Machine-learning estimates, not calculations

surrogate HSE06 gives the Mg–Fe complex (Mg_{Sr}–Fe_{i}) in tetragonal strontium titanium trioxide (I4/mcm) an E_bind ((Mg_{Sr}-Fe_{i})^2+ formed from Mg_{Sr}^0 + Fe_{i}^2+, positive if bound) of 0.45 eV.

estimated HSE06 gives the B–Sn complex (B_{Al}–Sn_{Al}) in aluminium nitride (AlN) an E_bind (Fermi level at the valence band maximum, positive if bound) of -0.33 eV.

surrogate HSE06 gives the In–Nb complex (In_{Hf}–Nb_{Hf}) in monoclinic hafnium(IV) oxide (P2_1/c) an E_bind ((In_{Hf}-Nb_{Hf})^0 formed from In_{Hf}^- + Nb_{Hf}^+, positive if bound) of 0.34 eV.

ML-HSE06 gives Ga on N's site next to a vacancy of Ga in wurtzite GaN (P63mc) an E_bind ((Ga_{N}-V_{Ga})^+ formed from Ga_{N}^+ + V_{Ga}^0, positive if bound) of 6.76 eV.

surrogate HSE06 predicts that the Na–F complex (Na_{In}–F_{i}) in bixbyite diindium trioxide has an E_bind (Fermi level at the host's own trapped hole's level, positive if bound) of 1.03 eV.

ML-estimated HSE06 predicts that Fe on Ga's site next to P on O's site in beta-Ga2O3 (C2/m) has an E_bind (neutral defects, positive if bound) of 0.36 eV.

surrogate HSE06 predicts that the Zn–S complex (Zn_{Mo}–S_{i}) in molybdenite (moly disulfide) (P6_3/mmc) has an E_bind (Fermi level in the middle of the gap, positive if bound) of 1.96 eV.

ML-predicted HSE06 predicts that F on Te's site next to O on Te's site in zinc-blende CdTe (F-43m) has an E_bind ((F_{Te}-O_{Te})^+ formed from F_{Te}^+ + O_{Te}^0, positive if bound) of 0.36 eV.

ML-predicted HSE06 gives W on Ga's site next to a vacancy of P in zinc-blende GaP (F-43m) an E_bind (neutral defects, positive if bound) of 2.13 eV.

ML-estimated HSE06 predicts that Na on Zn's site next to interstitial N in zinc-blende ZnS (F-43m) has an E_bind (neutral defects, positive if bound) of 1.81 eV.

estimated HSE06 gives the Ba–Se complex (Ba_{Al}–Se_{O}) in corundum (aluminum(III) oxide) an E_bind (neutral defects, positive if bound) of 1.73 eV.

surrogate HSE06 predicts that the Te–Zn complex (Te_{Ge}–Zn_{Ge}) in germanium (Ge) has an E_bind ((Te_{Ge}-Zn_{Ge})^0 formed from Te_{Ge}^2+ + Zn_{Ge}^2-, positive if bound) of 1.45 eV.

ML-estimated HSE06 predicts that the B–F complex (B_{In}–F_{P}) in indium monophosphide (InP) has an E_bind ((B_{In}-F_{P})^0 formed from B_{In}^0 + F_{P}^0, positive if bound) of 0.7 eV.

estimated HSE06 predicts that the Hf–Cl complex (Hf_{Zn}–Cl_{i}) in zinc monoxide (ZnO) has an E_bind (neutral defects, positive if bound) of -0.74 eV.

estimated HSE06 gives the Cu–F complex (Cu_{Sn}–F_{i}) in rutile tin(IV) oxide (P4_2/mnm) an E_bind ((Cu_{Sn}-F_{i})^- formed from Cu_{Sn}^- + F_{i}^0, positive if bound) of 0.89 eV.

ML-estimated HSE06 predicts that the P–S complex (P_{Si}–S_{C}) in 3C-carborundum (F-43m) has an E_bind ((P_{Si}-S_{C})^+ formed from P_{Si}^+ + S_{C}^2+ + 2 e⁻, positive if bound) of -0.18 eV.

ML-estimated HSE06 predicts that the Co–Ga complex (Co_{i}–Ga_{i}) in gallium monoarsenide (GaAs) has an E_bind ((Co_{i}-Ga_{i})^+ formed from Co_{i}^+ + Ga_{i}^+ + e⁻, positive if bound) of 0.11 eV.

surrogate HSE06 predicts that Fe on Mg's site next to a vacancy of O in MgO (Fm-3m) has an E_bind ((Fe_{Mg}-V_{O})^2+ formed from Fe_{Mg}^+ + V_{O}^+, positive if bound) of -0.23 eV.

ML-HSE06 gives the Mo–Zr complex (Mo_{Zr}–Zr_{i}) in monoclinic zirconium(IV) oxide an E_bind (neutral defects, positive if bound) of 1.74 eV.

ML-estimated HSE06 predicts that the Ca–Ga complex (Ca_{W}–Ga_{Se}) in 2H-tungsten(IV) selenide (P6_3/mmc) has an E_bind ((Ca_{W}-Ga_{Se})^+ formed from Ca_{W}^0 + Ga_{Se}^+, positive if bound) of 1.37 eV.

surrogate HSE06 predicts that the La–Co complex (La_{B}–Co_{i}) in hexagonal boron nitride has an E_bind ((La_{B}-Co_{i})^- formed from La_{B}^0 + Co_{i}^-, positive if bound) of 1.96 eV.

estimated HSE06 predicts that Si on Ge's site next to Y on Ge's site in alpha-quartz GeO2 (P3121) has an E_bind (Fermi level at the conduction band minimum, positive if bound) of 0.2 eV.

ML-estimated HSE06 predicts that the C–N complex (C_{i}–N_{i}) in anatase (titanium(IV) oxide) has an E_bind (neutral defects, positive if bound) of 2.31 eV.

ML-HSE06 gives the Al–O complex (Al_{Si}–O_{i}) in quartz (silicon(IV) oxide) (P3_221) an E_bind ((Al_{Si}-O_{i})^+ formed from Al_{Si}^0 + O_{i}^+, positive if bound) of 1.71 eV.

estimated HSE06 gives Al on W's site next to interstitial H in 2H-WS2 (P63/mmc) an E_bind (Fermi level at the valence band maximum, positive if bound) of 0.97 eV.

ML-estimated HSE06 predicts that Al on Cu's site next to Ge on Cu's site in Cu2O (Pn-3m) has an E_bind ((Al_{Cu}-Ge_{Cu})^2+ formed from Al_{Cu}^+ + Ge_{Cu}^+, positive if bound) of -0.4 eV.

estimated HSE06 gives the Sc–vacancy complex (Sc_{Be}–V_{Be}) in wurtzite beryllium monoxide an E_bind ((Sc_{Be}-V_{Be})^0 formed from Sc_{Be}^+ + V_{Be}^-, positive if bound) of 1.41 eV.

surrogate HSE06 predicts that the S–Ta complex (S_{N}–Ta_{Si}) in sinoite (disilicon dinitride oxide) has an E_bind (neutral defects, positive if bound) of 2.35 eV.

estimated HSE06 predicts that the O–Pt complex (O_{Si}–Pt_{Si}) in elemental silicon (Si) has an E_bind ((O_{Si}-Pt_{Si})^0 formed from O_{Si}^0 + Pt_{Si}^0, positive if bound) of 1.95 eV.

surrogate HSE06 gives a vacancy of Hf next to a vacancy of Zr in HfZrO4 (Pc) (an ordered alloy) an E_bind ((V_{Hf}-V_{Zr})^3- formed from V_{Hf}^- + V_{Zr}^2-, positive if bound) of 1.23 eV.

estimated HSE06 gives the K–Fe complex (K_{Al}–Fe_{i}) in aluminium arsenide (AlAs) an E_bind (neutral defects, positive if bound) of 1.45 eV.

surrogate HSE06 gives the B–H complex (B_{C}–H_{C}) in carbon (C) (Fd-3m) an E_bind ((B_{C}-H_{C})^- formed from B_{C}^- + H_{C}^- + h⁺, positive if bound) of 1.16 eV.